Provenance: each value below was estimated by a machine-learned model emulating the named method, and none was calculated or measured. Some random noise has been added.

Property: interfacial work of separation; system: the RuAl(110)/baddeleyite-type ZrO2(111) interface after the addition of a sheet density of 1.0e15 Si atoms per cm² (remark: this method failed a lab check: a work of adhesion's change between two substrates); surrogate r2SCAN+rVV10 value: 1.46 J/m2.
For one Nb atom in place of a host Ge atom in the first coordination shell of one Ag atom in place of a host Si atom in SiGe, surrogate HSE06 gives the pair binding strength (energy by which the neutral pair lies below its separate neutral constituents) as 2.0 eV.
The pair binding energy (energy of the isolated neutral defects minus that of the neutral pair) that surrogate HSE06 assigns to the nearest-neighbour pair of La occupying one Ge site and substitutional F on the Si site in SiGe, ordered as zinc blende (the real alloy is random) is 4.1 eV.
Surrogate HSE06 neutral-pair binding energy for the Ti_i defect adjacent to an extra Au atom between lattice sites in AlN: about 2.02 eV.
As for an extra Zn atom between lattice sites in the first coordination shell of Pd on the Mo sublattice in MoS2 (P63/mmc), the binding energy (neutral pair relative to its separate neutral parts, positive if bound) with surrogate HSE06 comes out at about 2.0 eV.
Surrogate r2SCAN work of adhesion (energy per area to part the interface into relaxed surfaces, leaving the impurity where the energy is lower) for NiAl(110) in contact with ζ-Fe2N-type V2C(111) across an interface containing F at 3.0 atoms per nm² (remark: not checked against measurements): 1.2 J/m2.
Question: For an extra O atom between lattice sites at the buried interface of Zr5Ge3 (Mn5Si3 type)-covered Si(001) (remark: an idealized interface), what is the dopant segregation energy (positive if the dopant prefers the semiconductor interior to every interface site) in surrogate r2SCAN? Answer: -1.11 eV.
The relaxed interfacial work of separation for spinel-type ZnGa2O4(001) coated with Rh(001), with 2.9 atoms/nm² of N at the boundary (remark: this method failed a lab check: a work of adhesion's change between two substrates), according to surrogate r2SCAN+rVV10, is 1.1 J/m².
As for a pair of adjacent defects in hafnon, HfSiO4 comprising a single Y atom replacing Hf and one N atom in an interstitial position, the pair binding strength (energy by which the neutral pair lies below its separate neutral constituents) with surrogate HSE06 comes out at about 1.5 eV.
With surrogate r2SCAN, the best-site segregation energy (interface minus semiconductor interior) for Na at an interstitial site at the interface between Pt (fcc) and Si(110) (remark: an idealized interface) is -2.8 eV.
With surrogate r2SCAN+rVV10, the film-substrate work of separation (including relaxation, with the impurity remaining on the surface where it is more stable) for baddeleyite-type ZrO2(001) coated with Fe(110), with Mn at a dose of 7.5e14 cm^-2 at the boundary (remark: this method failed a lab check: a work of adhesion's change between two substrates) is about 2.3 J/m2.
Surrogate r2SCAN puts the interfacial work of separation for a film of Al3Sc(111) on YOF(0001) (rhombohedral oxyfluoride structure) with C at 3.5 atoms per nm² at the interface (remark: not checked against measurements) at 0.5 J/m2.
The surrogate HSE06 number for the pairwise binding energy of Se at a site normally held by O paired with a single Te atom replacing O at nearest-neighbour distance in wurtzite ZnO (remark: all defects neutral) is -0.30 eV.
Result for an interface between Sb and Si(001) containing Ge at a site normally held by Si (remark: an idealized interface), surrogate r2SCAN level, best-site segregation energy: -0.3 eV.
This section concerns the nearest-neighbour pair of Ta at an interstitial site and Cd on the Ge sublattice in SiGe, ordered as zinc blende (the real alloy is random), whose binding energy (cost of moving the two defects far apart, all species neutral) in surrogate HSE06 is about 1.7 eV.
The table lists the surrogate HSE06 vacancy-dopant cluster binding energy (amount by which the neutral cluster lies below all its isolated neutral parts) for a monovacancy with two B and two Sn substituted in its first shell in Si (Fd-3m) as 3.5 eV.
If surrogate HSE06 is used for one Mg atom in place of a host W atom and substitutional O on the S site on neighbouring sites in monolayer WS2 (remark: all defects neutral), the resulting pairwise binding energy is 0.73 eV.
